# Output of a DFT surrogate for real and hypothetical materials (not simulated directly)

We ran ML-r2SCAN+rVV10 with HSE06 band edges on interstitial H in ZnAlAsTe [Cmc21] (in the growth that favours it most) (remark: further charges may be stable) and found that its energy of formation for net charge +1 with the electron chemical potential at the VBM is 1.1 eV.
When a N-for-S substitution (NS) in La2SnS5 [Pbam] (under the most favorable growth conditions for the defect) is calculated with ML-r2SCAN with HSE06 band edges (remark: further charges may be stable), the energy of formation for net charge +1 with the electron chemical potential at the VBM is 2.1 eV.
When a missing Sb atom (VSb) in BaAl2TlSb3As8 [P-1] (under the most favorable growth conditions for the defect) is calculated with ML-r2SCAN+rVV10 with HSE06 band edges (remark: further charges may be stable), the energy of formation for net charge +1 with the electron chemical potential at the VBM is 1.1 eV.
When a P-for-Te substitution (PTe) in Ag2ZnSiTeSe3 [Cm] (under the most favorable growth conditions for the defect) is calculated with ML-r2SCAN with HSE06 band edges (remark: further charges may be stable), the energy of formation for net charge +1 with the electron chemical potential at the VBM is 1.3 eV.